Within ML-r²SCAN+rVV10 shifted to the HSE06 gap, Rb3Te4V in I-43m is found to have a long-wavelength index of refraction of 2.55.